Machine-learning estimates (not first-principles results):

Within ML-r2SCAN meta-GGA, Ho18TiNb21 in R-3m is found to have a vibrational Helmholtz free energy at 600 K of -210 meV/atom.

Within ML-r2SCAN+rVV10, Ca2MgAs2 in Cmc21 is found to have a vibrational Helmholtz free energy at 600 K of -149 meV/atom.

ZrCr2O8 in Pm-3m was studied in ML-r2SCAN meta-GGA, where its vibrational Helmholtz free energy at 600 K equals -50 meV/atom.

LuSc3(BO3)4 in P-1 was studied in ML-r2SCAN meta-GGA, where its vibrational Helmholtz free energy at 600 K equals 13 meV/atom.

Within ML-r2SCAN meta-GGA, Sr2Ag2TeSeF2 in P4mm is found to have a vibrational Helmholtz free energy at 600 K of -200 meV/atom.

Ba4GeO in C2/c was studied in ML-r2SCAN meta-GGA, where its vibrational Helmholtz free energy at 600 K equals -253 meV/atom.

Within ML-r2SCAN+U, Bi2FeSeO6 in R3 is found to have a vibrational Helmholtz free energy at 600 K of -96 meV/atom.

Within ML-r2SCAN+rVV10, Sr4SnS5 in I4 is found to have a vibrational Helmholtz free energy at 600 K of -171 meV/atom.

Mg4Se3S in I-42m was studied in ML-r2SCAN+rVV10, where its vibrational Helmholtz free energy at 600 K equals -133 meV/atom.

Within ML-r2SCAN+U, CeCoSbO6 in P42/mnm is found to have a vibrational Helmholtz free energy at 600 K of -48 meV/atom.

Sc15Nb2Si3Te15 in I4/m was studied in ML-r2SCAN meta-GGA, where its vibrational Helmholtz free energy at 600 K equals -167 meV/atom.

Ge2Sb2S7 in Fdd2 was studied in ML-r2SCAN meta-GGA, where its vibrational Helmholtz free energy at 600 K equals -151 meV/atom.

SrGeO2 in Cmcm was studied in ML-r2SCAN meta-GGA, where its vibrational Helmholtz free energy at 600 K equals -95 meV/atom.

Within ML-r2SCAN+U, quadruple perovskite EuCu3Mn4O12 is found to have a vibrational Helmholtz free energy at 600 K of -34 meV/atom.

Mg3HfO5 in P63/mmc was studied in ML-r2SCAN meta-GGA, where its vibrational Helmholtz free energy at 600 K equals -33 meV/atom.

Within ML-r2SCAN+U, SrZnO3 in R-3 is found to have a vibrational Helmholtz free energy at 600 K of -85 meV/atom.

Within ML-r2SCAN+rVV10, Ag2MgSiTe4 in I-42m is found to have a vibrational Helmholtz free energy at 600 K of -214 meV/atom.

Within ML-r2SCAN+rVV10, CrSnP3 in P21/m is found to have a vibrational Helmholtz free energy at 600 K of -106 meV/atom.

PaOCl3 in C2/m was studied in ML-r2SCAN+rVV10, where its vibrational Helmholtz free energy at 600 K equals -158 meV/atom.

Within ML-r2SCAN meta-GGA, SrCa3Ge2 in Pmc21 is found to have a vibrational Helmholtz free energy at 600 K of -189 meV/atom.

Pb5Sb3S in P63/mcm was studied in ML-r2SCAN meta-GGA, where its vibrational Helmholtz free energy at 600 K equals -281 meV/atom.

TiMn2F9 in P321 was studied in ML-r2SCAN meta-GGA, where its vibrational Helmholtz free energy at 600 K equals -89 meV/atom.

Ag6CoCl8 in Fm-3m was studied in ML-r2SCAN+U, where its vibrational Helmholtz free energy at 600 K equals -222 meV/atom.

perovskite LaWN3 was studied in ML-r2SCAN meta-GGA, where its vibrational Helmholtz free energy at 600 K equals -62 meV/atom.